# A fitted model's guesses

With ML-r2SCAN meta-GGA, we obtain for the (101) surface of Ca5In2As in I4/mcm a WF of 2.85 eV.
Calculations on Y3Pt4Si4(103) surface in Immm with ML-r2SCAN meta-GGA yield a WF of 3.89 eV.
Calculations on the (11-22) surface of VCrPt6 in P-6m2 with ML-r2SCAN meta-GGA yield a WF of 5.02 eV.
Calculations on Nb5SnB2(312) surface in I4/mcm with ML-r2SCAN meta-GGA yield a WF of 3.99 eV.
With ML-r2SCAN meta-GGA, we obtain for ZrTi3W4N8(001) surface in P4mm a WF of 2.99 eV.
Calculations on YbMg3(11-24) surface in P63/mmc with ML-r2SCAN meta-GGA yield a WF of 3.44 eV.
With ML-r2SCAN meta-GGA, we obtain for Ti8Te(0001) surface in P-3m1 a WF of 4.11 eV.
Calculations on Ba2GaSnAs(10-2) surface in P21/m with ML-r2SCAN+rVV10 yield a WF of 3.00 eV.